None of the values below was calculated or measured; each is a machine-learned estimate of what the named method would yield. Some random noise has been added.

The estimated r2SCAN prediction for the relaxed work of separation (cost per unit area of detaching the film, with the impurity on the more favourable face) of Ti-ended Ti5Si3(10-11) (Mn5Si3 structure) coated with Ag(111), with 8.2 atoms of B per square nanometre at the boundary (remark: not checked against measurements) is about 1.69 J/m².
In estimated r2SCAN+rVV10, the work of separation after relaxation associated with the Rh(001)/In2O3(110) (bixbyite structure) interface after the addition of C at a dose of 9.0e14 cm^-2 (remark: this method failed a lab check: a work of adhesion's change between two substrates) is 1.8 J/m².
For In(101) on B-ended VB2(0001) (aluminium diboride structure) with O impurities at 1.0e15 cm⁻² between them (remark: this method has passed no lab check, and failed one on pairs that react), the relaxed work of separation expected from estimated r2SCAN+rVV10 is about 1.4 J/m2.
For the CuAu(101)/4H-type SiC(11-20) interface after the addition of an amount of O equivalent to 0.12 ML (remark: not checked against measurements), the work of separation (relaxed, with the impurity staying on whichever surface gives the lower energy) at the estimated r2SCAN level of theory is 2.0 J/m2.
Result for the interface between NiAl(110) and B-ended YB2(0001) (aluminium diboride structure) containing O impurities at 3.2e14 cm⁻² (remark: this method has passed no lab check, and failed one on pairs that react), estimated r2SCAN+rVV10 level, relaxed work of separation: 3.4 J/m2.
For a system consisting of an interface holding H at 3.3 atoms per nm² between Y(0001) and Mo-ended CuAl2-type Mo2B(001) (remark: not checked against measurements), the estimated r2SCAN relaxed work of separation (impurity left on the energetically preferred surface) is 2.9 J/m2.
The film-substrate work of separation (including relaxation, with the impurity remaining on the surface where it is more stable) that estimated r2SCAN+rVV10 assigns to NiAl(110) in contact with B-ended YB2(0001) (aluminium diboride structure) across an interface containing 11.7 N atoms per square nanometre (remark: this method has passed no lab check, and failed one on pairs that react) is 1.5 J/m².
Based on estimated r2SCAN+rVV10, the relaxed separation work for TiAl(101) bonded to Al-ended 211 MAX-type V2AlC(0001) with 11.9 atoms of F per square nanometre in between (remark: this method has passed no lab check, and failed one on pairs that react) is estimated at 0.79 J/m2.
For the relaxed work of separation of an overlayer of Ir(001) on lithium niobate-type LiTaO3(10-10) with a sheet density of 4.3e14 Cl atoms per cm² at the buried interface (remark: not checked against measurements), estimated r2SCAN yields about 0.0 J/m².
Evaluating the relaxed adhesion energy (work per area to split the interface, minimized over which surface keeps the impurity) for Co(0001) in contact with Sr-ended orthorhombic perovskite-type SrHfO3(101) across an interface containing 12.1 Ti atoms per square nanometre (remark: this method failed a lab check: a work of adhesion's change between two substrates) with estimated r2SCAN+rVV10 gives about 1.26 J/m2.
The short answer is that the estimated r2SCAN+rVV10 relaxed adhesion energy (work per area to split the interface, minimized over which surface keeps the impurity) for the interface between Mo(110) and HfO2(111) (baddeleyite structure) containing Cr impurities at 4.1e14 cm⁻² (remark: this method failed a lab check: a work of adhesion's change between two substrates) is 1.4 J/m2.
Using estimated r2SCAN+rVV10, we find that the relaxed film-substrate work of separation for the Ir(111)/Pt-ended delafossite-type PtCoO2(0001) boundary decorated with B impurities at 4.2e14 cm⁻² (remark: this method has passed no lab check, and failed one on pairs that react) is 5.4 J/m².
Using estimated r2SCAN, we find that the interfacial work of separation for an interface holding 5.3 atoms/nm² of S between Rh(001) and zircon-type ScPO4(100) (remark: not checked against measurements) is 0.1 J/m².
Checked the estimated r2SCAN work of separation after relaxation for an interface holding 1.06 ML of N between In(101) and baddeleyite-type ZrO2(111) (remark: not checked against measurements) and got 0.3 J/m2.
